Estimates, from a fitted model

# ML-estimated Debye temperature Θ_D [kelvin]; ML-estimated volume per atom V₀ [Å³]; ML-estimated formation enthalpy [eV/atom]
Ir1 Zn2 = 283 15.3 -0.26
K1 Pt2 = 223 19.4 -0.26
Cu4 Dy1 Ga8 = 354 15.4 -0.28
Bi6 Mg4 Pd7 = 165 20 -0.47
Ca4 Na1 Nd3 O9 = 448 14.7 -3.33
Li1 Ni1 Pt1 Ta1 = 271 13.8 -0.47
Al0.68Ga2.32Fe = 416 15.7 -0.23
P6_3/mmc C2Fe0.6W0.4 = 674 8.7 0.10
Ca1 P2 = 401 21 -0.87
I4/mcm Zr2Ni0.83Fe0.17 = 224 18.6 -0.34
I-4 Fe3Si0.16P0.84 = 414 11.6 -0.33
Ce1 Ru2 Sb2 (I4/mmm) = 246 21 -0.66
Al0.9492Ni0.8726Ti0.1069Zr0.0713 = 514 13.2 -0.60
Al0.04TlIn4.96Se7 = 167 28 -0.62
Mo5P0.6B2.4 = 504 12.0 -0.40
Al1 Co2 Mo1 = 428 12.6 -0.27